Output of a DFT surrogate for possibly hypothetical materials (not first-principles results)

ML-r2SCAN+rVV10 with HSE06 band edges run on film of GeO2(110) [P4_2/mnm] on HoNiSb(110) [F-43m] (remark: 4f levels left out) finished: valence offset (film less substrate) = -3.3 eV
ML-r2SCAN+rVV10 with HSE06 band edges run on film of LaN(100) [Fm-3m] on In5Cl9(01-12) [R-3c] finished: valence offset (film less substrate) = 2.8 eV